Estimated by a model fitted to DFT

formula, method, remark, work of separation [J/m²]
CrSi2-type tantalum digermanide (10-11)/hexagonal ruthenium(0001), ML-predicted r2SCAN+rVV10, -, 3.8
vanadium(110) on a Ti-terminated titanium diboride (0001) substrate, ML-predicted r2SCAN+rVV10, "this method has passed no lab check, and failed one on pairs that react", 4.9
strontium(001) on a ditantalum boride (101) substrate, ML-predicted r2SCAN+rVV10, "this method has passed no lab check, and failed one on pairs that react", 1.9
rhombohedral AgScO2(01-12)/tetragonal tin dioxide (110), ML-predicted r2SCAN+rVV10, -, 1.9
Ce(111) on W-ended W2B(001) (CuAl2 structure), ML-predicted r2SCAN+rVV10, "this method has passed no lab check, and failed one on pairs that react", 3.9
cubic tantalum nitride (100)/trigonal Cs2PtC2(11-20), ML-predicted r2SCAN+rVV10, this method failed a lab check: work of separation, 1.1
fcc copper(100)/hexagonal magnesium telluride (11-20), ML-predicted r2SCAN+rVV10, this method failed a lab check: work of separation, 1.1
P63/mmc AuSn(10-10) on C2/m Ta2Te3(20-1), ML-predicted r2SCAN+rVV10, -, 0.5
hexagonal niobium disilicide (10-10)/full-Heusler Co2MnAl(110), ML-predicted r2SCAN+rVV10, -, 3.6
tetragonal CuAu(101)/cubic niobium-tin(100), ML-predicted r2SCAN+rVV10, -, 3.2
tetragonal tin(101)/trigonal Ti6O(0001), ML-predicted r2SCAN+rVV10, -, 3.1
Cmce Ga(100) on P63/mmc Re(10-10), ML-predicted r2SCAN+rVV10, -, 3.4
Mn5Si3-type pentatitanium trisilicide (10-11)/rhombohedral calcium cyanamide (01-12), ML-predicted r2SCAN+rVV10, this method failed a lab check: work of separation, 1.3
cubic antiperovskite Sr3BiN(100)/tetragonal Zr3GeO8(001), ML-predicted r2SCAN+rVV10, -, 1.9
rhodium(001) on an yttrium orthoaluminate (100) substrate, ML-predicted r2SCAN+rVV10, this method failed a lab check: a work of adhesion's change between two substrates, 1.6
NiAl(110) on Ti-ended CaTiO3(010) (orthorhombic perovskite structure), ML-predicted r2SCAN+rVV10, this method failed a lab check: a work of adhesion's change between two substrates, 1.1
Imm2 Cu2GeTe3(101) on Fd-3m LaNi2(100), ML-predicted r2SCAN+rVV10, -, 2.5
zinc-blende boron nitride (111)A/corundum-type chromia(0001), ML-predicted r2SCAN+rVV10, -, 4
I4/mmm TiAl3(101) on P6422 TaSi2(10-11), ML-predicted r2SCAN+rVV10, -, 3.2
cubic cesium bromide (100)/tetragonal lead chlorofluoride (001), ML-predicted r2SCAN+rVV10, -, 0.3
orthorhombic V2B3(010)/hexagonal boron nitride (0001), ML-predicted r2SCAN+rVV10, this method failed a lab check: work of separation, 1.3
Im-3m Na(110) on R-3m PtCoO2(0001), ML-predicted r2SCAN+rVV10, -, 3.4
H-phase Ti2AlN(0001)/tetragonal Nb3Si(100), ML-predicted r2SCAN+rVV10, -, 4.2
nickel monoaluminide (110) on a lithium chloride (001) substrate, ML-predicted r2SCAN+rVV10, this method failed a lab check: a work of adhesion's change between two substrates, 0.3
I41/amd Mo2N(100) on Cmcm Pd3Te2(110), ML-predicted r2SCAN+rVV10, -, 2.5
I4/mmm HfH2(112) on C2/m Ni3Sn4(001), ML-predicted r2SCAN+rVV10, -, 2.1
cubic Pd3Sn(100)/rhombohedral trinickel diselenide (11-20), ML-predicted r2SCAN+rVV10, -, 3.2
rhombohedral RbLuSe2(10-14)/orthorhombic gadolinium aluminate (001), ML-predicted r2SCAN+rVV10, -, 1
body-centered cubic molybdenum(100)/orthorhombic Cs2Se3(010), ML-predicted r2SCAN+rVV10, this method failed a lab check: work of separation, 2.1
hcp erbium(10-10)/titanium dioxide (101) (P42/mnm), ML-predicted r2SCAN+rVV10, this method failed a lab check: work of separation, 3.4
hexagonal dysprosium(10-10)/orthorhombic hafnium disilicide (021), ML-predicted r2SCAN+rVV10, -, 3
P63/mmc NiSb(10-10) on I4/mmm In(101), ML-predicted r2SCAN+rVV10, -, 1.3